Properties predicted by machine learning (not calculations)

rhombohedral CeMn2SnO6 (#146) was studied in ML-r2SCAN+U, where its elastic shear modulus equals 53 GPa. Within ML-HSE06, Nd2Mo3O12 (C2/c) is found to have an optical dielectric constant of 3.70. Within ML-HSE06, tetragonal BaCaIrO4 (#107) is found to have a predicted Eg of 0.00 eV. Within ML-HSE06, orthorhombic PdUSe3 (#62) is found to have a predicted Eg of 0.57 eV.